Rough figures, taken from calculations and perturbed at random

| crystal | case | functional | +1/0 level below the conduction band minimum [eV] |
|---|---|---|---|
| baddeleyite (ZrO2) | one Ta atom in place of a host Zr atom with Ga substituting for Zr as its nearest neighbour | approximate HSE06 | 5.09 |